Rough figures, taken from calculations and perturbed at random.

System: ZnTiO3(0001) [R-3]/MgS(100) [Fm-3m]; functional: approximate r2SCAN+rVV10 with HSE06 band edges; VBO (ZnTiO3 relative to MgS): -1.43 eV.
We report the approximate r2SCAN dopant segregation energy (interface minus Si bulk) for an interstitial O atom at the Si0.5Ge0.5-on-Si(001) interface (sheet concentration of 0.84×10¹⁴ atoms/cm²) (remark: the alloy is an ordered stand-in) as about -0.1 eV.
For the Pd(In) alloy at 550 K, approximate r2SCAN gives the free energy of solute segregation to grain boundaries as -0.3 eV.
In the approximate HSE06 description of an O(i)-Sn(Hf) pair in monoclinic HfO2 (P21/c, #14), the Eb for neutral pair from neutral constituents (positive if bound) is about -0.13 eV.
We consider Sb2Te2Se on PtSe2, for which the approximate r2SCAN+rVV10 with HSE06 band edges CBO (Sb2Te2Se relative to PtSe2) is -0.72 eV.
The table lists the approximate r2SCAN metastable transition level (4+/3+) above Ev for a La(Zr)-Cl(O) pair in m-ZrO2 as 0.1 eV.
Next is the Ag(Te) alloy at 800 K, where approximate r2SCAN puts the minimum segregation energy at about -0.6 eV.
For reference, the approximate HSE06 Eb for neutral pair from neutral constituents (positive if bound) for a Sn(Ga)-Se(As) pair in zinc-blende GaAs is 0.4 eV.
The energy of an interstitial in bulk Ge relative to the main interface site that approximate r2SCAN assigns to Br in an interfacial interstitial site of the Ge-on-Si(001) heterostructure (sheet concentration of 1.69×10¹⁴ atoms/cm²) is 1.5 eV.
Approximate r2SCAN+rVV10 with HSE06 band edges predicts the VBO (HfSSe relative to SnSe2) for SnSe2/HfSSe bilayer (remark: this method failed a lab check: barrier for holes) to be about 0.37 eV.
Approximate r2SCAN+rVV10 with HSE06 band edges puts the Schottky barrier Φn for a TaNi2(001) [I4/mmm] contact to SrS(100) [Fm-3m] (remark: this method failed a lab check: a barrier's change between two metals on one substrate) at 0.78 eV.
Applied to F-43m CdS(110) on Pmc21 ScAlN2(010) [wurtzite (10-10)], approximate r2SCAN+rVV10 gives the work of separation per unit area as about 1.71 J/m^2.
Modelling a Ti(Zr)-F(O) pair in m-ZrO2 with approximate HSE06, one finds that the Eb for neutral pair from neutral constituents (positive if bound) is about 2.06 eV.
Applied to a V(Si)-V(O) pair in alpha-quartz SiO2 (remark: v_O–v_Si(-2) may not be converged), approximate HSE06 gives the double acceptor level (-/2-) above Ev as 3.77 eV.
If approximate HSE06 is used for Bi in place of N at the interface of AlN on GaN(0001) (2.85×10¹⁴ per cm²), the resulting ΔE_seg (AlN bulk → interface) is about -1.9 eV.
Evaluating the VBO (β-In0.25Ga1.75O3 relative to β-In0.5Ga1.5O3) for a β-In0.25Ga1.75O3/β-In0.5Ga1.5O3 heterostructure grown on β-In0.5Ga1.5O3(−201) (remark: this method failed a lab check: barrier for holes) with approximate dielectric-dependent hybrid + SOC gives -0.11 eV.
This section concerns a S(O)-Nb(Hf) pair in monoclinic HfO2 (remark: Nb_Hf–S_O(+7) may not be converged; the host may rearrange around S_O(+6); S_O(+6) may not be converged; a level of Nb_Hf–S_O may be missing), whose Eb for Nb(Hf)^• + S(O)^•••••• ⇌ (Nb(Hf)-S(O))^••••••• (positive if bound) in approximate HSE06 is -1.29 eV.
